Estimates from a network trained on simulations (not simulated directly)

ML-HSE06 run on Cs4ZnSnNd2Te2 (P-4m2) (remark: 4f moments left out) finished: magnetization M = 0.000 μ_B/atom
ML-r²SCAN run on Nb6MoCo (Amm2) finished: cohesive energy with SOC = 6.06 eV atom⁻¹
ML-r2SCAN shifted to the HSE06 gap run on trigonal RbSc(SO4)2 (No. 164) finished: direct absorption edge (α = 1 μm⁻¹) = 6.37 eV
ML-r²SCAN run on monoclinic V5WFe6 (No. 10) finished: DOS at EF = 0.81 per eV per atom
ML-r2SCAN+U run on orthorhombic KNa4FeO4 (No. 61) finished: longitudinal speed of sound = 5.72 km/s
ML-r²SCAN run on tetragonal Th2Ni (No. 140) finished: elastic stiffness constant C11 = 120 GPa
ML-r2SCAN+rVV10 shifted to the HSE06 gap run on rhombohedral La3AlCrSe7 (No. 146) finished: refractive-index anisotropy at 589 nm = 0.109
ML-r2SCAN+rVV10 run on rhombohedral SrPaCl6 (No. 148) finished: electron density-of-states effective mass = 9.3 m_e